Properties predicted by machine learning for real and hypothetical materials:

ML-r2SCAN meta-GGA gives Zr₆BP₂ (P-62m, hexagonal) an E of 230 GPa. ML-HSE06 hybrid DFT predicts that Ag₂GeO₂S (Cmc2₁, orthorhombic) has an optical birefringence of 0.097.